Surrogate-model predictions

Compound	Functional	Remark	Result
Au(111) deposited on orthorhombic perovskite-structured CaSnO$_3$(001)	surrogate r²SCAN+rVV10	this method failed a lab check: a work of adhesion's change between two substrates	interfacial cleavage energy 0.97 J/m^2
C2/m AlNbO4(20-1) on Pnma GeSe(001)	surrogate r²SCAN+rVV10	-	work of separation (WoS) 0.45 J/m^2